Surrogate-model predictions

ML-r2SCAN+rVV10 predicts that the GaSb (110)/SrZn2P2 (0001) interface has a work of separation of 0.45 J/m².
ML-r2SCAN+rVV10 gives Fm-3m NdS(100) on I41/amd Sn(101) a work of separation of 1.08 J/m².
ML-r2SCAN+rVV10 gives P4/nmm ZrS(001) on Fm-3m ZrB12(100) a work of separation of 2.1 J/m².
ML-r2SCAN+rVV10 predicts that the InN (11-20)/ZnFe2O4 (100) interface has a work of separation of 2.35 J/m².